# Machine-learning estimates for possibly hypothetical materials (not simulated directly)

ML-r²SCAN gives RhIn on GaSb(001) an areal energy density of the interface of 0.54 J m-2. ML-r²SCAN gives Tl on an AlGaN₂(0001) substrate an areal energy density of the interface of 1.60 J m-2. ML-r²SCAN predicts that ScGa on InP(001) has an areal energy density of the interface of -0.76 J m-2. ML-r²SCAN gives HfGe₂ on an AlGaAs₂(110) substrate an areal energy density of the interface of 0.68 J m-2. ML-r²SCAN gives Mg on a ZnSe(001) substrate an areal energy density of the interface of -1.06 J m-2. ML-r²SCAN predicts that Ta₅Si₃ on a c-BN(001) substrate has an areal energy density of the interface of 4.28 J m-2. ML-r²SCAN gives Mo₃Ga on an InAlP₂(001) substrate an areal energy density of the interface of 0.95 J m-2. ML-r²SCAN predicts that ZrRuSi on InGaAs2(110) has an areal energy density of the interface of 0.81 J m-2.